# A fitted model's guesses for known or invented materials

Calculations on the interface of CaSnO$_{3}$ with KSbO$_{3}$ on a (001) KSbO$_{3}$ substrate with an ML model of a dielectric-dependent hybrid + SOC (remark: this method failed a lab check) yield a conduction band offset of KSbO$_{3}$ with respect to CaSnO$_{3}$ of -3.1 eV.
With an ML model of a dielectric-dependent hybrid + SOC, we obtain for β-Al0.25In0.5Ga1.25O3/β-AlIn0.25Ga0.75O3 on β-Al0.25Ga1.75O3(010) (remark: this method failed a lab check) a conduction band offset of β-AlIn$_{0.25}$Ga$_{0.75}$O$_{3}$ with respect to β-Al$_{0.25}$In$_{0.5}$Ga$_{1.25}$O$_{3}$ of 1.0 eV.
With an ML model of a dielectric-dependent hybrid + SOC, we obtain for AgTaO3/BiScO3 on BaZrO3(001) (remark: this method failed a lab check) a conduction band offset of BiScO$_{3}$ with respect to AgTaO$_{3}$ of 0.2 eV.
Calculations on the interface of KSbO$_{3}$ with Ba$_{x}$Sr$_{1-x}$TiO$_{3}$ (x = 0.5) on a (001) SrTiO$_{3}$ substrate with an ML model of a dielectric-dependent hybrid + SOC (remark: this method failed a lab check) yield a conduction band offset of Ba$_{0.5}$Sr$_{0.5}$TiO$_{3}$ with respect to KSbO$_{3}$ of 2.6 eV.
With an ML model of a dielectric-dependent hybrid + SOC, we obtain for the interface of Ba$_{0.5}$Ca$_{0.5}$Zr$_{0.5}$Hf$_{0.5}$O$_{3}$ with Ba$_{x}$Pb$_{1-x}$SnO$_{3}$ (x = 0.5) on a (001) NdYO$_{3}$ substrate (remark: this method failed a lab check) a conduction band offset of Ba$_{0.5}$Pb$_{0.5}$SnO$_{3}$ with respect to Ba$_{0.5}$Ca$_{0.5}$Zr$_{0.5}$Hf$_{0.5}$O$_{3}$ of -2.5 eV.
Calculations on the interface of BaTiO$_{3}$ with CaZrO$_{3}$ on a (001) NaNbO$_{3}$ substrate with an ML model of a dielectric-dependent hybrid + SOC (remark: this method failed a lab check) yield a conduction band offset of CaZrO$_{3}$ with respect to BaTiO$_{3}$ of 2.3 eV.
With an ML model of a dielectric-dependent hybrid + SOC, we obtain for the interface of β-(Al$_{x}$Ga$_{1-x}$)$_{2}$O$_{3}$ (x = 0.375) with β-(Al$_{x}$In$_{1-x}$)$_{2}$O$_{3}$ (x = 0.75) on a (−201) β-Al$_{0.5}$Ga$_{1.5}$O$_{3}$ substrate (remark: this method failed a lab check) a conduction band offset of β-Al$_{1.5}$In$_{0.5}$O$_{3}$ with respect to β-Al$_{0.75}$Ga$_{1.25}$O$_{3}$ of 0.3 eV.
With an ML model of a dielectric-dependent hybrid + SOC, we obtain for the interface of SrZr$_{x}$Hf$_{1-x}$O$_{3}$ (x = 0.25) with BaZrO$_{3}$ on a (001) SrSnO$_{3}$ substrate (remark: this method failed a lab check) a conduction band offset of BaZrO$_{3}$ with respect to SrZr$_{0.25}$Hf$_{0.75}$O$_{3}$ of -0.9 eV.
With an ML model of a dielectric-dependent hybrid + SOC, we obtain for the interface of Ba$_{0.5}$Ca$_{0.5}$Hf$_{0.25}$Sn$_{0.75}$O$_{3}$ with KNbO$_{3}$ on a (001) KTa$_{0.75}$Nb$_{0.25}$O$_{3}$ substrate (remark: this method failed a lab check) a conduction band offset of KNbO$_{3}$ with respect to Ba$_{0.5}$Ca$_{0.5}$Hf$_{0.25}$Sn$_{0.75}$O$_{3}$ of -1.8 eV.
Calculations on KTaO3/La0.5Y0.5ScO3 on Ca0.5Pb0.5SnO3(001) with an ML model of a dielectric-dependent hybrid + SOC (remark: this method failed a lab check) yield a conduction band offset of La$_{0.5}$Y$_{0.5}$ScO$_{3}$ with respect to KTaO$_{3}$ of 2.6 eV.
With an ML model of a dielectric-dependent hybrid + SOC, we obtain for the interface of NaTa$_{x}$Sb$_{1-x}$O$_{3}$ (x = 0.25) with CaSn$_{x}$Ge$_{1-x}$O$_{3}$ (x = 0.5) on a (001) Ba$_{0.5}$Pb$_{0.5}$Hf$_{0.25}$Sn$_{0.75}$O$_{3}$ substrate (remark: this method failed a lab check) a conduction band offset of CaSn$_{0.5}$Ge$_{0.5}$O$_{3}$ with respect to NaTa$_{0.25}$Sb$_{0.75}$O$_{3}$ of 0.4 eV.
With an ML model of a dielectric-dependent hybrid + SOC, we obtain for the interface of CaZr$_{x}$Hf$_{1-x}$O$_{3}$ (x = 0.25) with AgTaO$_{3}$ on a (001) Sr$_{0.5}$Ca$_{0.5}$Zr$_{0.75}$Ti$_{0.25}$O$_{3}$ substrate (remark: this method failed a lab check) a conduction band offset of AgTaO$_{3}$ with respect to CaZr$_{0.25}$Hf$_{0.75}$O$_{3}$ of -2.2 eV.
With an ML model of a dielectric-dependent hybrid + SOC, we obtain for the interface of β-(In$_{x}$Ga$_{1-x}$)$_{2}$O$_{3}$ (x = 0.25) with β-Al$_{0.5}$In$_{0.25}$Ga$_{1.25}$O$_{3}$ on a (001) β-In$_{0.5}$Ga$_{1.5}$O$_{3}$ substrate (remark: this method failed a lab check) a conduction band offset of β-Al$_{0.5}$In$_{0.25}$Ga$_{1.25}$O$_{3}$ with respect to β-In$_{0.5}$Ga$_{1.5}$O$_{3}$ of 0.4 eV.
With an ML model of a dielectric-dependent hybrid + SOC, we obtain for the interface of β-Al$_{1.25}$In$_{0.25}$Ga$_{0.5}$O$_{3}$ with β-Al$_{0.75}$In$_{0.5}$Ga$_{0.75}$O$_{3}$ on a (001) β-Ga$_{2}$O$_{3}$ substrate (remark: this method failed a lab check) a conduction band offset of β-Al$_{0.75}$In$_{0.5}$Ga$_{0.75}$O$_{3}$ with respect to β-Al$_{1.25}$In$_{0.25}$Ga$_{0.5}$O$_{3}$ of -0.6 eV.
Calculations on the interface of K$_{x}$Na$_{1-x}$TaO$_{3}$ (x = 0.5) with SrZrO$_{3}$ on a (001) LSAT substrate with an ML model of a dielectric-dependent hybrid + SOC (remark: this method failed a lab check) yield a conduction band offset of SrZrO$_{3}$ with respect to K$_{0.5}$Na$_{0.5}$TaO$_{3}$ of 1.7 eV.
With an ML model of a dielectric-dependent hybrid + SOC, we obtain for β-AlGaO3/β-AlIn0.5Ga0.5O3 on β-Ga2O3(001) (remark: this method failed a lab check) a conduction band offset of β-AlIn$_{0.5}$Ga$_{0.5}$O$_{3}$ with respect to β-AlGaO$_{3}$ of -0.8 eV.